Throughout this document, values are a machine-learned model's estimates of what the named functional would produce, not calculations or measurements. Some random noise has been added.

Method: estimated HSE06; property: pairing energy (isolated neutral defects minus neutral pair, positive if bound); structure: a defect pair in SiO2 (P3221) with a single Ga atom replacing Si next to vanadium at an interstitial site; value: about 6.4 eV.
The short answer is that the estimated r2SCAN relaxed separation work for an overlayer of Sb(0001) on X1 oxyorthosilicate-type La2SiO5(100) with 1.3e15 atoms/cm² of O at the buried interface (remark: not checked against measurements) is about 0.1 J/m².
The table lists the estimated r2SCAN segregation energy (dopant energy at the best interface site minus that inside the semiconductor) for the N_Si substitutional defect at the plane of contact between Ti5Ge3 (Mn5Si3 type) and SiGe(110) (remark: an idealized interface) as -3.9 eV.
The value we adopt for the estimated r2SCAN+rVV10 relaxed separation work of rhombohedral trifluoride-type AlF3(11-20) coated with Au(111), with S at 10.8 atoms per nm² at the boundary (remark: this method failed a lab check: a work of adhesion's change between two substrates) is 0.4 J/m².
In this work, the binding energy (drop in energy from two distant neutral defects to one neutral pair) for the 1NN complex of one Fe atom adsorbed on the sheet with an added vanadium atom on top of the layer in monolayer MoS2 at the estimated HSE06 level is 1.73 eV.
The estimated r2SCAN interfacial dopant segregation energy for Te occupying one Si site in the interfacial region of VN/Si(111) (remark: an idealized interface) is -1.4 eV.
